Machine-learning estimates, not calculations

crystal; method; remark; result
TbTe(100) [Fm-3m] on top of TbHg(111) [Pm-3m]; ML-predicted r2SCAN+rVV10; -; work of separation per unit area 1.33 J m⁻²
MgTiO3(0001) covered by Co(0001); ML-predicted r2SCAN+rVV10; this method failed a lab check: a work of adhesion's change between two substrates; interface separation energy 0.73 J m⁻²
SiTe2(0001) [P-3m1] on top of Ta3N5(001) [Cmcm]; ML-predicted r2SCAN+rVV10; this method failed a lab check: work of separation; work of separation per unit area 0.78 J m⁻²
LaVO4(010) [P21/c] on top of MgSiAs2(110) [I-42d]; ML-predicted r2SCAN+rVV10; -; work of separation per unit area 1.06 J m⁻²